Estimates, from a fitted model

Columns: ML-estimated Debye characteristic temperature [K]; ML-estimated volume per atom [Å³]; ML-estimated highest phonon frequency [cm⁻¹]; ML-estimated formation enthalpy [eV/atom]
Fe2.628Ba0.292Ge1.02Te2 = 227, 20, 295, -0.30
Fe0.95Ni0.05 = 448, 11.8, 314, 0.02
TbOs2Ge2 = 270, 17.6, 291, -0.47
HfTiAs = 322, 17.4, 315, -0.98
TaGeS2 = 274, 18.7, 421, -0.94
FK0.85Na0.15 = 342, 18.0, 255, -2.95
BaAs2CoFe = 294, 20, 278, -0.65
S3As0.92Ge0.08Sb2 = 209, 25, 343, -0.24
Cu3Ir = 312, 12.5, 253, 0.04
Ni6Mn6C = 413, 11.7, 490, -0.13
CeGaSi0.59Ge0.41 = 336, 22, 354, -0.74
Tb3Rh4Sn13 = 248, 22, 212, -0.61
Na2GeAs2 [Ibam, orthorhombic] = 229, 25, 292, -0.38
scandium bromide (ScBr3) = 165, 30, 283, -1.99
SrPdP [P6_3/mmc, hexagonal] = 279, 22, 300, -1.08
ScSb12Os4 [Im-3] = 276, 23, 245, -0.21
RbBe2H5N2O10 = 327, 10.8, 3182, -1.21
Ni3.75Ru0.25P3 = 447, 12.2, 439, -0.53
Hf2V2CoRhSi2 = 377, 14.8, 401, -0.73
FeRh2N2 = 380, 10.6, 629, -0.01
Cr2NC = 763, 8.5, 730, -0.39
BiIn2Se4 = 168, 29, 229, -0.52
HLaO2 = 341, 13.0, 2568, -2.81
CsBi = 98.6, 48, 124, -0.49